A fitted model's guesses for known or invented materials (not calculations).

Calculations on an AlₓGa₁₋ₓN (x = 0.5625)/InₓAl₁₋ₓN (x = 0.125) heterostructure, strained to AlN (0001) with ML-HSE06+SOC (remark: this method failed a lab check) yield a hole barrier from the first layer into the second of -0.02 eV.
With ML-HSE06+SOC, we obtain for an In₀.₃₁₂₅Al₀.₆₈₇₅As₀.₃₇₅P₀.₆₂₅/Si heterostructure, strained to GaAs (110) (remark: this method failed a lab check) a hole barrier from the first layer into the second of -0.49 eV.
Calculations on an In₀.₁₈₇₅Ga₀.₈₁₂₅As₀.₂₅Sb₀.₇₅/In₀.₁₈₇₅Al₀.₈₁₂₅As₀.₇₅Sb₀.₂₅ heterostructure, strained to GaSb (001) with ML-HSE06+SOC (remark: this method failed a lab check) yield a hole barrier from the first layer into the second of 0.51 eV.
With ML-HSE06+SOC, we obtain for an InₓGa₁₋ₓAs (x = 0.375)/AlAs heterostructure, strained to AlAs₀.₂₅P₀.₇₅ (001) (remark: this method failed a lab check) a hole barrier from the first layer into the second of 0.76 eV.